Task: estimate the ML-r²SCAN+rVV10 result for C10H7CuN7O (P-1).
Answer: predicted energy gap 1.5 eV

Q: What does ML-r²SCAN+rVV10 give for InSnI2Cl (Imm2)?
A: The hole eff. mass is 0.20 m_0.